Values estimated by a neural network for real and hypothetical materials (not calculations):

amorphous Ti76B14Hf10 by ML-r²SCAN (remark: a learned potential made the glass) => formation energy per atom -0.05 eV atom⁻¹
Ag(100)/ZrS₃ monolayer junction by ML-r2SCAN+rVV10 => unrelaxed work of adhesion 0.77 J m⁻²
amorphous IGZO (Zn:In:Ga = 64:18:18) by ML-r²SCAN (remark: a learned potential made the glass) => static relative permittivity 13.1
CsLiHfSe3 (space group P21/m) by ML-r2SCAN+rVV10 => electron effective mass m* 0.71 m_e
AuAgV₆GdCa (100) (space group I4mm) by ML-r²SCAN => work function Φ 3.53 eV
MnPt9Cu2 (space group P4/mmm) by ML-r²SCAN => G-modulus 84 GPa
amorphous Al-Ti-Si-O (cation ratio Al:Ti:Si = 34:33:33) by ML-r²SCAN (remark: a learned potential made the glass) => formation energy per atom -3.02 eV atom⁻¹
Pd₄Mg₄Y₃ (space group Immm), Mgᵢ diffusion, path: the easiest by ML-r2SCAN on a learned potential's paths => E_mig 0.33 eV
ZnFe2Ti3(AsO4)6 (space group R3) by ML-HSE => G-modulus 44.4 GPa
amorphous indium-antimony-tellurium (23 at.% In, 61 at.% Sb and 16 at.% Te) by ML-r2SCAN with HSE06's shift (remark: a learned potential made the glass; this method failed a lab check) => estimated Tauc band gap 0.27 eV
amorphous Si40Al38B16Ti6 oxide by ML-r2SCAN+rVV10 (remark: a learned potential made the glass) => Young's modulus E 77 GPa
amorphous germanium-sulfur (12 at.% Ge and 88 at.% S) by ML-r2SCAN with HSE06's shift (remark: a learned potential made the glass; this method failed a lab check) => estimated Tauc band gap 2.45 eV